Crystal, Space group, Theory, Estimated E_g [eV]
As4 Ca2 Ge1 Sn3, "C2/m, no. 12", ML-r2SCAN, 0.0
As5 In4 Li3 Mg1, "C2/m, no. 12", ML-r2SCAN+rVV10, 0.4
CsRbAu2, R-3m, ML-r2SCAN+rVV10, 1.4
Co2 Ni3, "I4/mmm, no. 139", ML-r2SCAN, 0.0